- cubic double perovskite Sr₂ScTaO₆: ML-r²SCAN (remark: without LO-TO splitting) highest Γ-point phonon frequency 873 cm^-1
- LiSr₂Al(CN₂)₄ (No. 15): ML-HSE06 estimated Eg 4.96 eV
- Tm2Ti2O7 (C2/m), (11-6) surface, from the bulk band edges: ML-r²SCAN (remark: 4f levels left out) IP 7.27 eV
- B₃AlAs₄ (No. 215), Al–B exchange defect, charge: 0: ML-r²SCAN swap energy ΔE_swap for two nearby atoms 0.92 eV
- W₃Al₂Si₄ (No. 5): ML-r²SCAN estimated Eg 0.00 eV
- amorphous Ti₀.₃₇Ba₀.₃₅Zr₀.₂₈O₀.₇₀₈N₀.₆₂₈: ML-r2SCAN+rVV10 (remark: a learned potential made the glass) Young's modulus 79 GPa
- Tb2Ru3Ge5 (Ibam): ML-r²SCAN K0 149 GPa
- Y₈NbSi₂Te₄S₄ (No. 25): ML-r2SCAN+rVV10 estimated Eg 0.00 eV
- CrCoIr6 (P-6m2): ML-r²SCAN G 170 GPa
- a-HfO₂ with a largely disordered Ta₃Co overlayer: ML-r²SCAN (remark: a learned potential made the glass; this method failed a lab check) effective gate work function φm,eff 3.80 eV
- Y₅Cu₄Au (No. 123): ML-r²SCAN estimated Eg 0.00 eV
- amorphous La71P29 oxide: ML-r2SCAN with HSE06's shift (remark: a learned potential made the glass; this method failed a lab check) estimated Tauc band gap 5.68 eV
- (101̄)-oriented LaPtSnSi surface (No. 11): ML-r²SCAN E_vac − EF 3.43 eV
- Sc₄GeTe₃ (No. 65): ML-HSE06 estimated Eg 0.00 eV
- Pb (110)/monolayer MoSSe (Se side down) contact: ML-r2SCAN+rVV10 with HSE06 band edges (remark: this method failed a lab check) Ec − EF at the interface 0.55 eV
- (101)-oriented ZnAl₂S₄ surface (No. 82): ML-r2SCAN+rVV10 IP 6.56 eV